Predictions of a model fitted to DFT for possibly hypothetical materials (not calculations).

formula; symmetry; system; method; result
(102) tetragonal HgZn3S4 surface; #121; -; an ML model of the study of adsorption in HSE06+D4 (starting from r2SCAN+rVV10's structures); adsorption energy ΔE_O calculated with HSE06+D4 2.49 eV
(110) tetragonal Bi2La2Ca surface; #139; -; an ML model of the study of adsorption in HSE06 (starting from r2SCAN+rVV10's structures); hybrid-DFT (HSE06) adsorption energy for *H -0.89 eV
(10-14) rhombohedral BiAgSe2 surface; #166; -; an ML model of the study of adsorption in HSE06+D4 (starting from r2SCAN+rVV10's structures); CO adsorption energy (HSE06+D4) -0.26 eV
Sc2Be3Al21Zn3P3N32; C2/m; (11-3) surface; ML-RPBE; RPBE adsorption energy of O 0.31 eV
(101) orthorhombic AuPd3Ni2Co2 surface; #24; -; ML-RPBE; RPBE adsorption energy of N 0.39 eV
(001) triclinic MoV2Ti6 surface; #2; -; ML-RPBE; DFT-RPBE OOH adsorption energy 1.78 eV
(111) cubic Sn2Pb surface; #225; -; ML-r2SCAN; E_ads of OH (r2SCAN) -0.06 eV
(120) monoclinic MgCuAgSiSe4 surface; #14; -; ML-r2SCAN; E_ads of H2O (r2SCAN) -0.98 eV